# Learned estimates of DFT results (not simulated directly)

| formula | space group | functional | unscreened plasma energy (minimum over polarisation directions) [eV] |
|---|---|---|---|
| AgMg3Sc2 | Pmm2, no. 25 | ML-r2SCAN meta-GGA | 3.3 |